Machine-learning estimates, not calculations

diamond-cubic Ge (Fd-3m), empty Ge lattice site and Cl at an interstitial site on neighbouring sites by estimated HSE06 (remark: shallow levels aren't counted) -> distance of the 0/-1 level below the conduction band 0.55 eV
2H-MoS2 (P63/mmc), Li on Mo's site next to Sr on Mo's site by surrogate HSE06 (remark: shallow levels aren't counted) -> distance of the -1/-2 level below the conduction band 0.51 eV
θ-Al2O3, nearest-neighbour configuration of Zr on the Al sublattice and Te substituting for O by ML-HSE06 (remark: shallow levels aren't counted) -> CBM-referenced depth of ε(+2/+1) 5.27 eV
wurtzite AlN, Sn_Al substitution beside O replacing a N atom by surrogate HSE06 (remark: shallow levels aren't counted) -> transition level below conduction band (+2/0) 2.52 eV
monoclinic ZrO2 (P21/c), Ge_Zr substitution paired with Mo in place of one Zr atom by estimated HSE06 (remark: shallow levels aren't counted) -> transition level below conduction band (-2/-3) 0.37 eV
monoclinic HfO2, single Re atom replacing Hf next to Si at a site normally held by Hf by estimated HSE06 (remark: shallow levels aren't counted) -> -3/-4 thermodynamic level below the CBM 0.18 eV
wurtzite ZnO, Br_O-V_Zn complex by ML-predicted HSE06 (remark: shallow levels aren't counted) -> depth of the 0/-1 level below the CBM 1.68 eV
rutile GeO2, complex of beryllium at a germanium site and the oxygen vacancy by ML-HSE06 (remark: shallow levels aren't counted) -> +2/+1 level below the conduction band minimum 3.44 eV